| crystal | method | remark | conduction-band edge of Si0.8Zr0.2O2 above that of MoSe2 [eV] |
|---|---|---|---|
| a-Si0.8Zr0.2O2/1L MoSe2 | ML-r2SCAN with hybrid band edges | a learned potential made the glass; this method failed a lab check | 2.33 |